# Predictions of a model fitted to DFT (not first-principles results)

Formula & Theory & Remark & Result \\
\hline
amorphous Si60Y40 oxynitride with 36% N & ML-HSE06 & a learned potential made the glass & predicted gap with tail states 4.4 eV \\
glassy Ga–Al–O–N (21.6 at.% Ga, 20.8 at.% Al, 45.5 at.% O and 12.1 at.% N) & ML-HSE06 & a learned potential made the glass & predicted gap with tail states 3.6 eV \\
amorphous Si17Se39S44 & ML-HSE06 & a learned potential made the glass & predicted gap without tail states 2.9 eV \\
glassy TaAsSbTeSe (atomic ratio Ta:As:Sb:Te:Se = 11:18:23:41:7) & ML-HSE06 & a learned potential made the glass & predicted gap without tail states 1.4 eV \\
glassy Si$_{20.1}$Sc$_{14}$Al$_{1.8}$O$_{64}$ & ML-HSE06 & a learned potential made the glass & predicted gap with tail states 5.6 eV \\
glassy Si$_{21.3}$Y$_{12.7}$Sr$_{2.2}$O$_{63.8}$ & ML-HSE06 & a learned potential made the glass & predicted gap with tail states 5.7 eV \\
glassy Al$_{26.8}$Si$_{8.8}$Y$_{2.7}$O$_{61.8}$ & ML-r2SCAN & a learned potential made the glass & predicted gap with tail states 4.4 eV \\
glassy Si–Y–Al–O–N (17.9 at.% Si, 17.1 at.% Y, 4.8 at.% Al, 44 at.% O and 16.3 at.% N) & ML-HSE06 & a learned potential made the glass & predicted gap with tail states 4.4 eV \\
amorphous Si66Al34 oxynitride with 27% N & ML-HSE06 & a learned potential made the glass & predicted gap with tail states 4.7 eV \\
glassy Si–La–Zr–O–N (27.7 at.% Si, 7.2 at.% La, 3 at.% Zr, 41.6 at.% O and 20.5 at.% N) & ML-r2SCAN & a learned potential made the glass & predicted gap with tail states 3.0 eV \\
amorphous Sb16Ga8Te76 & ML-HSE06 & a learned potential made the glass & predicted gap without tail states 1.2 eV \\
glassy La–Si–O–N (25.6 at.% La, 15 at.% Si, 41.6 at.% O and 17.8 at.% N) & ML-HSE06 & a learned potential made the glass & predicted gap with tail states 3.9 eV \\
glassy SiAsSe (atomic ratio Si:As:Se = 10:46:44) & ML-HSE06 & a learned potential made the glass & predicted gap without tail states 2.2 eV \\
glassy Si$_{29.83}$Y$_{2.37}$La$_{1.02}$Ti$_{0.68}$O$_{66.1}$ & ML-r2SCAN & a learned potential made the glass & predicted gap with tail states 4.3 eV \\
glassy Al$_{15.2}$Y$_{12.5}$Si$_{9.1}$Ti$_{1.1}$O$_{62}$ & ML-HSE06 & a learned potential made the glass & predicted gap with tail states 5.0 eV \\
glassy SnSiAsTeSe (atomic ratio Sn:Si:As:Te:Se = 10:17:25:40:8) & ML-HSE06 & a learned potential made the glass & predicted gap without tail states 1.6 eV \\
amorphous Sb56Ta27Ti17 oxynitride with 36% N & ML-r2SCAN & a learned potential made the glass & predicted gap with tail states 2.1 eV \\
glassy Si–Ta–Al–O–N (28.3 at.% Si, 4.5 at.% Ta, 2.1 at.% Al, 52.7 at.% O and 12.4 at.% N) & ML-r2SCAN & a learned potential made the glass & predicted gap with tail states 2.8 eV \\
glassy GaGeSe (atomic ratio Ga:Ge:Se = 12:6:82) & ML-HSE06 & a learned potential made the glass & predicted gap without tail states 2.0 eV \\
amorphous Si84Al16 oxide & ML-r2SCAN & a learned potential made the glass & predicted gap with tail states 5.1 eV \\
glassy Si$_{16.6}$Mg$_{13.8}$Al$_{9.1}$O$_{60.6}$ & ML-r2SCAN & a learned potential made the glass & predicted gap with tail states 4.2 eV \\
glassy Al$_{21.8}$Mg$_{11.7}$La$_{5.9}$Si$_{2.5}$O$_{58.2}$ & ML-HSE06 & a learned potential made the glass & predicted gap with tail states 5.1 eV \\
glassy Si$_{21.5}$Ta$_{10.1}$O$_{68.4}$ & ML-HSE06 & a learned potential made the glass & predicted gap with tail states 5.3 eV \\
glassy Si$_{20.3}$Mg$_{10.8}$Sr$_{8.8}$O$_{60.2}$ & ML-r2SCAN & a learned potential made the glass & predicted gap with tail states 4.3 eV \\
glassy Ta$_{20.8}$Si$_{5.5}$Al$_{4.3}$O$_{69.4}$ & ML-HSE06 & a learned potential made the glass & predicted gap with tail states 4.7 eV \\
glassy Al$_{15.9}$Si$_{9.7}$Ta$_9$O$_{65.5}$ & ML-HSE06 & a learned potential made the glass & predicted gap with tail states 5.0 eV \\
glassy La$_{26.19}$Si$_{11.01}$Sr$_{0.76}$O$_{62.05}$ & ML-HSE06 & a learned potential made the glass & predicted gap with tail states 5.3 eV \\
glassy Ge–Sc–Zr–O–N (21.4 at.% Ge, 15 at.% Sc, 3.2 at.% Zr, 38.1 at.% O and 22.4 at.% N) & ML-HSE06 & a learned potential made the glass & predicted gap with tail states 3.7 eV \\
glassy Si$_{15.5}$Al$_{10.5}$Ta$_{7.8}$O$_{66.2}$ & ML-HSE06 & a learned potential made the glass & predicted gap with tail states 5.0 eV \\
glassy SiAsSe (atomic ratio Si:As:Se = 5:26:69) & ML-r2SCAN+D3 & a learned potential made the glass & predicted gap without tail states 1.7 eV \\
glassy Ge–Ta–Al–O–N (20.9 at.% Ge, 9.7 at.% Ta, 5.4 at.% Al, 43.5 at.% O and 20.5 at.% N) & ML-HSE06 & a learned potential made the glass & predicted gap with tail states 3.5 eV \\
glassy Ge–Ta–Y–O–N (19.3 at.% Ge, 10.9 at.% Ta, 6.2 at.% Y, 40.7 at.% O and 22.9 at.% N) & ML-HSE06 & a learned potential made the glass & predicted gap with tail states 3.5 eV \\